Estimates, from a fitted model

Columns: ML-estimated hardness [GPa]; ML-estimated Debye θ [K]; ML-estimated bulk modulus [GPa]
Ti0.6Al0.4N 23.1 900 260
Mn6Hf7 6.4 300 130
Nb2.1Mn0.9 7.3 360 200
Cs2Mg2InP3 2.95 240 28
Tl3AsTe3 0.58 98 18
AgEuSmS3 1.88 240 57
Zr0.8Hf0.2N0.56 10.7 400 170
BaO66 1.00 200 6.5
MoHfZrC3 21.1 620 260
Pt2Ti 4.21 310 220
ZrY2 0.88 250 52